A fitted model's guesses for known or invented materials (not first-principles results):

a-Zr$_{18.2}$Si$_{12.9}$Ta$_2$O$_{67}$ by ML-r2SCAN+rVV10 (remark: a learned potential made the glass) → Young's modulus (Y) 98 GPa
a-Si$_{24.9}$Zn$_5$Ge$_{4.6}$Li$_{1.1}$O$_{64.5}$ by ML-r2SCAN+rVV10 (remark: a learned potential made the glass) → Young's modulus (Y) 61 GPa
amorphous chromium-carbon-nitrogen-hydrogen (40 at.% Cr, 20 at.% C, 24 at.% N and 16 at.% H, density 2.526 g/cm³) by ML-r2SCAN+rVV10 (remark: a learned potential made the glass) → Young's modulus (Y) 233 GPa
amorphous gold-nickel-phosphorus alloy (49 at.% Au, 41 at.% Ni and 10 at.% P) by ML-r2SCAN (remark: a learned potential made the glass; the modulus is about 15% above a fully relaxed glass's) → Young's modulus (Y) 74 GPa
a-Al$_{32.1}$Hf$_{6.6}$O$_{61.3}$ by ML-r2SCAN+rVV10 (remark: a learned potential made the glass) → Young's modulus (Y) 160 GPa
a-Hf$_{23.9}$Zn$_{11.9}$Ti$_{1.5}$O$_{62.7}$ by ML-r2SCAN+rVV10 (remark: a learned potential made the glass) → Young's modulus (Y) 131 GPa
amorphous germanium-arsenic-selenium-sulfur (51 at.% Ge, 12 at.% As, 9 at.% Se and 28 at.% S) by ML-r2SCAN+rVV10 (remark: a learned potential made the glass) → Young's modulus (Y) 42 GPa
a-In$_{29.9}$Ge$_{5.2}$Zn$_{4.8}$O$_{60.1}$ by ML-r2SCAN+rVV10 (remark: a learned potential made the glass) → Young's modulus (Y) 103 GPa
amorphous Mo60B35Al5 by ML-r2SCAN (remark: a learned potential made the glass; the modulus is about 15% above a fully relaxed glass's) → Young's modulus (Y) 251 GPa
amorphous Si55Nb45 oxynitride with 30% N by ML-r2SCAN+rVV10 (remark: a learned potential made the glass) → Young's modulus (Y) 102 GPa
amorphous Sn58Te42 by ML-r2SCAN+rVV10 (remark: a learned potential made the glass) → Young's modulus (Y) 29 GPa
amorphous P70B30 oxide by ML-r2SCAN+rVV10 (remark: a learned potential made the glass) → Young's modulus (Y) 52 GPa
amorphous Hf58Si25Ni17 oxide by ML-r2SCAN+rVV10 (remark: a learned potential made the glass) → Young's modulus (Y) 118 GPa
a-Zn$_{23.6}$Sn$_{9.6}$Nb$_{6.8}$O$_{59.9}$ by ML-r2SCAN+rVV10 (remark: a learned potential made the glass) → Young's modulus (Y) 102 GPa
a-Hf$_{23.6}$Al$_{9.9}$B$_{7.9}$O$_{28.1}$N$_{30.5}$ by ML-r2SCAN+rVV10 (remark: a learned potential made the glass) → Young's modulus (Y) 157 GPa
amorphous Al36W25Zr22B17 oxide by ML-r2SCAN+rVV10 (remark: a learned potential made the glass) → Young's modulus (Y) 76 GPa